# Properties predicted by machine learning for known or invented materials (not calculations)

With ML-r2SCAN+rVV10, we obtain for a bilayer of PtPS3 (remark: this method failed a lab check) a work of separation of 0.280 J m-2.
With ML-r2SCAN+rVV10, we obtain for a bilayer of PdTeSe (remark: this method failed a lab check) a work of separation of 0.597 J m-2.